Estimates for ideal, clean interfaces

We ran estimated r²SCAN+rVV10 on the Pt-terminated PtCoO2 (0001) (delafossite structure)–Mg (0001) interface (remark: this method has passed no lab check, and failed one on pairs that react) and found that its work of separation W_sep is 4.44 J m-2.